Surrogate-model predictions

cubic ZrO₂(111)/trigonal Ge₂As₂Te₅(0001) by ML-estimated r2SCAN+rVV10 → separation work 0.3 J m-2